A fitted model's guesses

Mo4MnTa5 [P4/mmm] / ML-r²SCAN / spectral reflectance R(λ) at 450 nm 51.9 %
Pd2Zn13Sc13 [Fm-3c] / ML-r²SCAN / spectral reflectance R(λ) at 450 nm 44.6 %
Fe4Ga3Al7Nd2Ca2Si4 [P3m1] / ML-r²SCAN / spectral reflectance R(λ) at 450 nm 48.6 %
La6P2MnTe3 [C2/m] / ML-r²SCAN+rVV10 / spectral reflectance R(λ) at 450 nm 31.4 %